Task: estimate the ML-r²SCAN+rVV10 result for NiC4N2H8O4 in bilayer form (remark: this method failed a lab check).
Answer: work of separation 0.549 J/m²

Q: What does ML-r²SCAN+U give for triclinic FeLiAs2O7 (P-1) (remark: without LO-TO splitting)?
A: The highest zone-center phonon is 946 cm-1.

Task: estimate the ML-DFT (r2SCAN) result for Na2TaIO7 (Imma).
Answer: formation energy -1.78 eV/atom

Q: What does ML-DFT (r2SCAN) give for rhombohedral HfCr2MgS6 (R3) (300 K)?
A: The isotopically pure lattice thermal conductivity is 6.5 W/(m K).

Q: What does ML-DFT (r2SCAN) give for cubic ZrErN2 (Fd-3m)?
A: The bulk modulus is 225 GPa.

Task: estimate the ML-r²SCAN+U result for triclinic Co3Si4O10F2 (P-1) (remark: without LO-TO splitting).
Answer: highest zone-center phonon 1151 cm-1

Task: estimate the ML-DFT (r2SCAN) result for ZrCr2 on Ge(111).
Answer: interface energy -0.27 J/m²

Task: estimate the ML-PBE0 result for monoclinic Hf2GeO6 (C2/c).
Answer: estimated band gap 6.81 eV

Q: What does ML-r²SCAN+rVV10 give for monoclinic C3H3CsN2O3S (P2_1/c)?
A: The estimated band gap is 5.14 eV.

Q: What does ML-DFT (r2SCAN) give for amorphous Si63Y37 oxynitride with 40% N (remark: a learned potential made the glass)?
A: The estimated gap with tail states is 3.50 eV.

Task: estimate the ML-DFT (r2SCAN) result for non-crystalline La0.55Zr0.45O1.25N0.31 (remark: a learned potential made the glass).
Answer: static dielectric constant 26.2

Task: estimate the ML-r²SCAN with HSE06 band edges result for Mg on Sc's site in ScIn3S6 (R3) (in the growth that favours it most) (remark: further charges may be stable).
Answer: formation energy with Fermi level in mid gap 0.35 eV

Q: What does ML-r²SCAN+rVV10 give for non-crystalline In49Te33Sb13Ge5 (remark: a learned potential made the glass)?
A: The Young's modulus is 34.9 GPa.

Q: What does ML-DFT (PBEsol) give for the (0001) surface of DyZr3N2 (P-3m1)?
A: The work function is 4.16 eV.

Task: estimate the ML-DFT (r2SCAN) result for Sn and Zn on each other's sites in Co2ZnSn4 (R-3m) (charge: 0).
Answer: energy to exchange two nearby atoms 0.79 eV

Task: estimate the ML-DFT (r2SCAN) result for SiO2/HfO2 (amorphous, oxide dipole layer with Al/Tl = 50/50) (remark: a learned potential made the glass; this method failed a lab check; the HfO2 is largely crystalline).
Answer: threshold shift -0.729 V